Estimated by a model fitted to DFT

{"formula": "alpha-quartz SiO2", "sg": "P3221", "case": "C_Si substitution beside a Br_O substitution", "xc": "ML-estimated HSE06", "Fermi-level-dependent binding energy at mid-gap [eV]": 1.42}
{"formula": "InGaZnO4", "sg": "P2/m", "case": "Ag in place of one Ga atom next to an extra, interstitial Li atom, an ordered alloy", "xc": "ML-HSE06", "equilibrium binding energy at the valence band's top [eV]": -0.04}
{"formula": "tetragonal SrTiO3", "case": "substitutional P on the Sr sublattice beside Fe on the Sr site", "xc": "ML-predicted HSE06", "energy gain upon Fe_Sr(-1) + P_Sr(+1) → Fe_Sr–P_Sr(0) [eV]": 0.35}
{"formula": "monoclinic ZrO2", "case": "F on O's site next to Zn on Zr's site", "xc": "surrogate HSE06", "energy lowering upon pairing, F_O(+1) + Zn_Zr(0) → F_O–Zn_Zr(+1) [eV]": 0.45}
{"formula": "alpha-Al2O3", "sg": "R-3c", "case": "Be_Al-Mg_Al complex", "xc": "ML-predicted HSE06", "binding energy (positive if they attract) (between neutral defects) [eV]": 0.88}
{"formula": "bixbyite Y2O3", "case": "C_O-In_Y complex", "xc": "ML-predicted HSE06", "pair binding energy (C_O(0) + In_Y(0) → C_O–In_Y(0)) [eV]": 0.93}
{"formula": "zinc-blende CdTe", "sg": "F-43m", "case": "As on Te's site next to interstitial Be", "xc": "ML-HSE06", "E_B (neutral) [eV]": 2.42}
{"formula": "MgO", "sg": "Fm-3m", "case": "complex of a Ga_Mg substitution and Zr in place of one Mg atom", "xc": "ML-estimated HSE06", "binding energy (positive if they attract) (Ga_Mg(+1) + Zr_Mg(+1) → Ga_Mg–Zr_Mg(+2)) [eV]": -0.29}